Estimated by a model fitted to DFT

1. film of LaLuO3(111) [Pnma] on RbTbSe2(10-14) [R-3m]: estimated r2SCAN+rVV10 ideal work of separation 0.98 J m-2
2. film of Co2MnGa(100) [Fm-3m] on TlInS2(0001) [P63/mmc]: estimated r2SCAN+rVV10 (remark: this method failed a lab check: work of separation) ideal work of separation 0.91 J m-2
3. film of Pt3Ge2(100) [Pnma] on AgCuS(001) [Cmcm]: estimated r2SCAN+rVV10 (remark: this method failed a lab check: work of separation) ideal work of separation 2.13 J m-2
4. P42/mnm ZnF2(110) on Fm-3m BaF2(110): estimated r2SCAN+rVV10 ideal work of separation 0.53 J m-2
5. film of YCu5(0001) [P6/mmm] on Ti2AlN(0001) [P63/mmc]: estimated r2SCAN+rVV10 ideal work of separation 4.38 J m-2
6. film of BaO2(001) [I4/mmm] on Al4CO4(110) [Cmc21]: estimated r2SCAN+rVV10 ideal work of separation 0.66 J m-2
7. film of Ta2B(001) [I4/mcm] on Ca(110) [Fm-3m]: estimated r2SCAN+rVV10 ideal work of separation 2.14 J m-2
8. film of YbIn(111) [Pm-3m] on Ti2O(01-11) [P-3m1]: estimated r2SCAN+rVV10 ideal work of separation 2.22 J m-2
9. film of BaBr2(100) [Pnma] on Ca2Ge(011) [Pnma]: estimated r2SCAN+rVV10 ideal work of separation 0.54 J m-2
10. Cmcm ZrSi(111) on Fd-3m LiZn(100): estimated r2SCAN+rVV10 ideal work of separation 1.84 J m-2
11. film of Ta3Al2C(100) [P4132] on PtTe2(0001) [P-3m1]: estimated r2SCAN+rVV10 ideal work of separation 1.56 J m-2
12. film of LaRh2(110) [Fd-3m] on LuRh2(100) [Fd-3m]: estimated r2SCAN+rVV10 ideal work of separation 3.53 J m-2
13. film of FePd(001) [P4/mmm] on YOF(0001) [R-3m]: estimated r2SCAN+rVV10 (remark: this method failed a lab check: work of separation) ideal work of separation 0.99 J m-2
14. film of Sr(10-11) [P63/mmc] on PtCoO2(11-20) [R-3m]: estimated r2SCAN+rVV10 ideal work of separation 2.66 J m-2
15. P21/c SrBiO3(10-1) on I-42d AgInSe2(110): estimated r2SCAN+rVV10 ideal work of separation 1 J m-2
16. Co(0001) coating on fluorite-structured PbF2(111): estimated r2SCAN+rVV10 (remark: this method failed a lab check: a work of adhesion's change between two substrates) ideal work of separation 0.79 J m-2
17. film of Fe(110) [Im-3m] on Au(100) [Fm-3m]: estimated r2SCAN+rVV10 ideal work of separation 3.61 J m-2
18. I4/mmm NbPd3(101) on P63/mmc Zr(0001): estimated r2SCAN+rVV10 ideal work of separation 4.2 J m-2
19. film of WB2(0001) [P63/mmc] on LuMg(111) [Pm-3m]: estimated r2SCAN+rVV10 ideal work of separation 3.78 J m-2
20. film of CaTiO3(010) [Pnma] on AlP(100) [F-43m]: estimated r2SCAN+rVV10 ideal work of separation 1.91 J m-2
21. Pnma CaH2(011) on Immm Li2PdO2(001): estimated r2SCAN+rVV10 ideal work of separation 0.99 J m-2
22. film of Co2Si(001) [Pnma] on Hf3Si2(110) [P4/mbm]: estimated r2SCAN+rVV10 ideal work of separation 5.06 J m-2
23. film of LaSn3(110) [Pm-3m] on AlInAs2(112) [P-4m2] [zincblende (110)]: estimated r2SCAN+rVV10 (remark: this method failed a lab check: work of separation) ideal work of separation 1.01 J m-2
24. Imma BaPbO3(001) on R-3 Ba2BiSbO6(11-20): estimated r2SCAN+rVV10 ideal work of separation 1.66 J m-2